Estimates for ideal, clean interfaces

Compound  Theory  Remark  W_sep [J m-2]
ZrSiSe (001) (P4/nmm)/CrN (100) (Fm-3m) stack  surrogate r2SCAN+rVV10  this method failed a lab check: work of separation  0.67
Cu (111) coating on ζ-Fe2N-structured V2C (110)  surrogate r2SCAN+rVV10  this method has passed no lab check, and failed one on pairs that react  3.38
Fm-3m Al(111) on P63mc MoN(11-20)  surrogate r2SCAN+rVV10  -  3.2
Pm-3m SrHg(110) on Fddd SrN6(113)  surrogate r2SCAN+rVV10  this method failed a lab check: work of separation  0.69
Ta (111) (Im-3m)/ZrN (100) (Fm-3m) stack  surrogate r2SCAN+rVV10  -  3.17
Pnnm CaCl2(010) on Fm-3m Cs2TeCl6(110)  surrogate r2SCAN+rVV10  -  0.21
I41md NbAs(001) on Pm-3m CoGa(111)  surrogate r2SCAN+rVV10  -  5.06
Cr3Si (111) (Pm-3n)/K3Sb (0001) (P63/mmc) stack  surrogate r2SCAN+rVV10  this method failed a lab check: work of separation  1.35
R-3m PtCoO2(0001) on P42/mnm ZnF2(110)  surrogate r2SCAN+rVV10  this method failed a lab check: work of separation  1.79
WC (10-10) (P-6m2)/MoO2 (010) (P21/c) stack  surrogate r2SCAN+rVV10  -  1.4
P4/mbm V3B2(100) on I4/mcm TiSb2(110)  surrogate r2SCAN+rVV10  -  3.4
K (111) (Im-3m)/PdCoO2 (0001) (R-3m) stack  surrogate r2SCAN+rVV10  -  2.87
Pd20Te7 (11-20) (R-3)/LiTl (110) (Pm-3m) stack  surrogate r2SCAN+rVV10  -  1.93
Fm-3m TaN(100) on Pm-3m NbIr3(100)  surrogate r2SCAN+rVV10  -  4.45
MoN (10-10) (P63mc)/ZrO2 (001) (P42/nmc) stack  surrogate r2SCAN+rVV10  this method failed a lab check: work of separation  2.06
P4132 Ta3Al2C(110) on Cc Cu2SiS3(010)  surrogate r2SCAN+rVV10  this method failed a lab check: work of separation  2.38
Sc4C3 (100) (I-43d)/Ba4As2O (001) (I4/mmm) stack  surrogate r2SCAN+rVV10  -  1.37
TiSi2 (010) (Cmcm)/Pt (110) (Fm-3m) stack  surrogate r2SCAN+rVV10  -  4.87
Fm-3m Pt(100) on P-4m2 HgCdTe2(001) [zincblende (100)]  surrogate r2SCAN+rVV10  this method failed a lab check: work of separation  2.1
Bi (01-12) (R-3m)/NdZn (110) (Pm-3m) stack  surrogate r2SCAN+rVV10  -  1.68
Hf3Te2 (001) (I4/mmm)/Sr3GeO (010) (Pnma) stack  surrogate r2SCAN+rVV10  this method failed a lab check: work of separation  0.71
MoTe2 (0001) (P63/mmc)/GaSb (100) (F-43m) stack  surrogate r2SCAN+rVV10  -  0.29
ZrTe (10-10) (P-6m2)/Ni3P (100) (I-4) stack  surrogate r2SCAN+rVV10  -  1.48
HfIr3 (111) (Pm-3m)/SrMg2Sb2 (0001) (P-3m1) stack  surrogate r2SCAN+rVV10  this method failed a lab check: work of separation  2.03
Zn (0001) coating on rock salt-structured MgO (001)  surrogate r2SCAN+rVV10  this method failed a lab check: a work of adhesion's change between two substrates  0.51
PtAs2 (100) (Pa-3)/AgBr (100) (Fm-3m) stack  surrogate r2SCAN+rVV10  -  0.85
Ni2Si (001) (Pnma)/HoHg (100) (Pm-3m) stack  surrogate r2SCAN+rVV10  -  3.7
Ba5Nb4O15 (0001) (P-3m1)/MgAl2Se4 (0001) (R-3m) stack  surrogate r2SCAN+rVV10  -  0.28
HfO2 (100) (P42/nmc)/RbLaO2 (10-14) (R-3m) stack  surrogate r2SCAN+rVV10  -  1.89
Zn2PN3 (100) (Cmc21)/YFeO3 (110) (Pnma) stack  surrogate r2SCAN+rVV10  -  1.72
FeSi2 (110) (Cmce)/GaSe (0001) (P-6m2) stack  surrogate r2SCAN+rVV10  -  0.36
Im-3m Ta(100) on I41/a SrMoO4(112)  surrogate r2SCAN+rVV10  this method failed a lab check: work of separation  2.19